# Values estimated by a neural network for possibly hypothetical materials

According to ML-r²SCAN, the (11-20) RaCdPF surface (space group P6_3mc) has a surface energy per unit area of 0.56 J/m^2. According to ML-r²SCAN+rVV10 with HSE06 band edges, defect chalcopyrite ZnIn2Se4(001) on a cubic CaSe(100) substrate has a valence band lineup (film measured from the substrate) of 0.23 eV. According to ML-r²SCAN+rVV10 with HSE06 band edges, hexagonal AuSn(10-10) deposited on perovskite LaRhO3(110) (remark: this method failed a lab check) has a barrier height ΦBn of 0.79 eV. According to ML-HSE06, amorphous Si69Al20Y11 oxynitride with 6% N (remark: a learned potential made the glass) has a predicted electronic gap counting tail states of 5.24 eV. At the ML-r²SCAN with HSE06's shift level, amorphous Al50Ta44Li6 oxide (remark: a learned potential made the glass; this method failed a lab check) shows a predicted optical band gap (Tauc) of 4.92 eV. According to ML-HSE06, CsRbGeSi5As6 (space group P2_1/m) has a predicted Eg of 1.83 eV. According to ML-r²SCAN with HSE06 band edges, V on Sn's site in Y2SnW3O14 (space group P1) (remark: further charges may be stable) has a (+/0) CTL above the VBM of 2.53 eV. At the ML-r²SCAN+U level, nickel molybdenum oxide (Ni7MoO16) (space group P2) shows a predicted Eg of 0.32 eV.